A fitted model's guesses for possibly hypothetical materials (not calculations)

melt-quenched amorphous zirconium (mass density 2.729 g cm⁻³)
functional: ML-r²SCAN+rVV10
remark: a learned potential made the glass
Young's modulus: 90 GPa

glassy Hf-doped Al2O3 (17 cation % Hf)
functional: ML-DFT (r2SCAN)
remark: a learned potential made the glass
static dielectric constant: 10.3

NaCuI2(11-20) slab (P3m1)
functional: an ML model of the study of adsorption in HSE06+D4 (starting from r²SCAN's structures)
adsorption energy of CO by HSE06+D4: -0.59 eV

RbCaCdBr5(130) slab (C2/c)
functional: ML-r²SCAN+rVV10
surface energy: 0.25 J/m2

InP(110) on LiPt(10-10) (P-6m2)
functional: ML-r²SCAN+rVV10
remark: this method failed a lab check
work of separation: 2.03 J/m²

VCoSi on F-terminated diamond(110)
functional: ML-r²SCAN with HSE06 band edges
remark: this method failed a lab check
electron barrier: 1.15 eV

melt-quenched amorphous nickel-magnesium-silicon (72 at.% Ni, 18 at.% Mg and 10 at.% Si)
functional: ML-DFT (r2SCAN)
remark: a learned potential made the glass
density: 6.90 g/cm³

Hg0.6875Zn0.3125S0.0625Te0.9375/InP heterojunction on a (001) CdTe substrate
functional: ML-HSE06+SOC
remark: this method failed a lab check
electron barrier from the first layer into the second: 0.09 eV

K7Pb4O12 (P-1)
functional: ML-DFT (r2SCAN)
bulk modulus: 45.5 GPa

NpS2Cl2 (C2/m)
functional: ML-hybrid DFT (HSE06)
estimated band gap: 2.03 eV

amorphous In50Y26Zr15Mg9 oxide
functional: ML-DFT (r2SCAN)
remark: a learned potential made the glass
static dielectric constant: 17.8

Ba2TaO4Cl (Pbcm)
functional: ML-DFT (r2SCAN)
electronic permittivity by r2SCAN: 3.30